Predictions of a model fitted to DFT for materials that may not exist (not calculations)

formula & space group & system & method & result \\
\hline
CoNiGaO4 & P4122 & - & ML-DFT-r2SCAN & mean-field ordering temperature 112 K \\
Rb2PdCl2Br4 & I4/mmm & at 300 K & ML-r2SCAN+rVV10 & phononic thermal diffusivity 0.40 mm²/s \\
Ba4Ga3Si & Pmm2 & - & ML-DFT-r2SCAN & transverse speed of sound 1.77 km s⁻¹ \\
InAlVF6 & P312 & - & ML-r2SCAN+U and HSE06 & piezoelectric coefficient d_33 maximized over crystal orientation 3.5 pC/N \\